* AlGeAs (space group R32): ML-r2SCAN+rVV10 hole mass 0.43 m_e
* C4H14Na2O9S4 (space group Pc, #7): ML-r2SCAN+rVV10 hole mass 12.8 m_e
* Mg3NpHgBr10F3 (space group R3m, #160): ML-r2SCAN+rVV10 hole mass 4.6 m_e
* Cr6H4AgN5 (space group P-1, #2): ML-r2SCAN+rVV10 hole mass 4.4 m_e